Estimates from a network trained on simulations for real and hypothetical materials (not first-principles results):

formula, symmetry, method, α (VB spin splitting) [eV Å]
KRbThCl₆, "R3̄, #148", ML-r²SCAN with spin–orbit coupling, 0.0000
SrPb₃Br₈, "R3̄m, #166", ML-r²SCAN with spin–orbit coupling, 0.0000
Mg₄Ti₃CN₈, "P1̄, #2", ML-r²SCAN with spin–orbit coupling, 0.0000
Pd₂Ga₂O₇, "P2₁/m, #11", ML-r²SCAN with spin–orbit coupling, 0.0000
Pb2H6CaO6, P21/c, ML-r²SCAN with spin–orbit coupling, 0.0000
C₁₂H₉Al₂N₃Pb, "Cc, #9", ML-r²SCAN with spin–orbit coupling, 0.1076
Bi₃Be₂Sb₃O₁₄, "R3̄m, #166", ML-r²SCAN with spin–orbit coupling, 0.0000
C3H5TmO2, P21/c, ML-r²SCAN with spin–orbit coupling, 0.0000
K₃B₆O₁₀F, "R3m, #160", ML-r²SCAN with spin–orbit coupling, 0.0708
C₁₄H₁₂BrClN₂O₄, "P2₁, #4", ML-r²SCAN with spin–orbit coupling, 0.0781
BaLi₃P₁₀H₉, "P1̄, #2", ML-r²SCAN with spin–orbit coupling, 0.0000
CsNaGa2H8, R-3, ML-r²SCAN with spin–orbit coupling, 0.0000
C₆H₇ClN₂O₂, "P1̄, #2", ML-r²SCAN with spin–orbit coupling, 0.0000
Si₂₂H₃₂S₆O₆, "P1̄, #2", ML-r²SCAN with spin–orbit coupling, 0.0000
ZrHI₃, "Ima2, #46", ML-r²SCAN with spin–orbit coupling, 0.3326
Rb₂U₃Se₈, "C2/m, #12", ML-r²SCAN with spin–orbit coupling, 0.0000
K₂Al₅Sb₃O₁₆, "C2/c, #15", ML-r²SCAN with spin–orbit coupling, 0.0000
C₂₀H₁₈ZnN₂O₁₀, "P1̄, #2", ML-r²SCAN with spin–orbit coupling, 0.0000
RbAgCuF₄, "P2₁/m, #11", ML-r²SCAN with spin–orbit coupling, 0.0000
Rb₄Cu₂BiP, "P4̄3n, #218", ML-r²SCAN with spin–orbit coupling, 0.1051
Na₂KSc₃F₁₂, "P1̄, #2", ML-r²SCAN with spin–orbit coupling, 0.0000
Lu₄In₄SnPb₃Cl₁₈F₆, "P3̄1c, #163", ML-r²SCAN with spin–orbit coupling, 0.0000
ZnAl₂Cl₈, "C2/m, #12", ML-r²SCAN with spin–orbit coupling, 0.0000
TmGaF6, P-31c, ML-r²SCAN with spin–orbit coupling, 0.0000
C14H20Cl2I4O4, P-1, ML-r²SCAN with spin–orbit coupling, 0.0000
Cs2YBiSe4, P2/m, ML-r²SCAN with spin–orbit coupling, 0.0000
H₂₇C₂₈N₈ClO₆, "P1̄, #2", ML-r²SCAN with spin–orbit coupling, 0.0000
Mg₂CaAsN, "P4/mmm, #123", ML-r²SCAN with spin–orbit coupling, 0.0000
Sn₃(AsO₄)₂, "C2/c, #15", ML-r²SCAN with spin–orbit coupling, 0.0000
C₁₁H₁₁FO₂, "P2₁, #4", ML-r²SCAN with spin–orbit coupling, 0.0113
C₂H₇N₄SI, "P1̄, #2", ML-r²SCAN with spin–orbit coupling, 0.0000
Ra₁₂HfSiO₁₆, "Fm3̄m, #225", ML-r²SCAN with spin–orbit coupling, 0.0000